tetragonal KInSe$_2$ [I4/mcm, tetragonal], absolute temperature 300 K by ML-r2SCAN => isotope-pure lattice thermal conductivity (LTC) 1.97 W m⁻¹ K⁻¹
monoclinic IrTaO$_4$ [P2/c, monoclinic], (010) surface, from the bulk band edges by ML-r2SCAN => E$_{vac}$ − E$_{VBM}$ 5.56 eV
triclinic AlGa$_7$P$_8$ [P1, triclinic], neutral vacant P site, phosphorus-rich environment by ML-r2SCAN => formation enthalpy 3.93 eV
iridium (111) in contact with sodium tantalate (001) by ML-r²SCAN+rVV10 with HSE06 band edges => E$_c$ − E$_F$ at the interface 0.77 eV
YLuO$_3$/SrSn$_{0.25}$Zr$_{0.75}$O$_3$ interface (substrate: BaZrO$_3$(001)) by an ML model of a dielectric-dependent hybrid + spin-orbit coupling (remark: this method failed a lab check) => valence band offset (YLuO$_3$ relative to SrZr$_{0.75}$Sn$_{0.25}$O$_3$) 0.88 eV
monoclinic Ba$_3$Sr$_2$Ir [C2/c, monoclinic] by ML-r²SCAN+rVV10 => shear modulus μ 7.3 GPa
Ir5Zn [Pmmn] by ML-r2SCAN => bulk modulus K 312 GPa
triclinic BaAuPuBi$_3$ [P$\bar{1}$, triclinic] by ML-HSE06 => predicted energy gap 0.00 eV
Cd4In5Ga2Te3Se10 [I41md] by ML-r2SCAN => ion-clamped dielectric constant (r²SCAN) 7.03
amorphous silicon calcium oxynitride (Ca/(Si+Ca) = 0.48, N/(N+O) = 0.1) by ML-r2SCAN (remark: a learned potential made the glass) => static relative permittivity 9.2
tetragonal Mg$_5$Se$_3$S$_2$ [I4/mmm, tetragonal], (101) surface, from the bulk band edges by ML-r²SCAN+rVV10 => E$_{vac}$ − E$_{VBM}$ 5.53 eV
monoclinic CuAl$_3$O$_5$ [P2$_1$/c, monoclinic] by ML-r²SCAN and HSE06 => low-frequency dielectric constant 9.3